{"compound": "Ba2Fe6Ge2La3Sr", "space_group": "No. 111", "system": "(001) slab", "method": "ML-r2SCAN meta-GGA", "surface energy [J/m^2]": 0.26}
{"compound": "InAsP (P content 87.5%)/Zn0.5Cd0.5S0.1875Se0.375Te0.4375, coherently strained to (001)-oriented InP", "method": "ML-HSE06+SOC", "remark": "this method failed a lab check", "ΔE_v (InAs0.125P0.875 relative to Zn0.5Cd0.5S0.1875Se0.375Te0.4375) [eV]": -0.06}
{"compound": "GeO4Tc", "space_group": "No. 12", "system": "(131) slab, from the bulk band edges", "method": "ML-HSE06 hybrid DFT", "ionization potential (IP) [eV]": 7.65}
{"compound": "Ta/4H-SiC(000-1) Schottky contact", "method": "ML-r2SCAN meta-GGA", "interface energy [J/m^2]": 0.96}
{"compound": "N5Si3Y", "space_group": "No. 19", "system": "Mg_Y", "method": "ML-HSE06 hybrid DFT", "remark": "further charges may be stable", "(0/-1) defect level above the top of the valence band [eV]": 0.98}
{"compound": "Cs2YAg4Hg6F15", "space_group": "Cc", "method": "ML-r2SCAN meta-GGA", "average electron effective mass [m0]": 1.00}
{"compound": "S3SeSi4", "space_group": "No. 115", "system": "(001) slab", "method": "ML-r²SCAN+rVV10", "surface energy [J/m^2]": 0.15}
{"compound": "amorphous Sn8Hf3Ga84S5", "method": "ML-r²SCAN+rVV10", "remark": "a learned potential made the glass", "ΔE_f [eV per atom]": 0.05}